Estimated by a model fitted to DFT

ML-estimated r²SCAN+rVV10 run on Mo2B(001) [I4/mcm]/CrB4(101) [Pnnm] finished: work of separation = 5.39 J m-2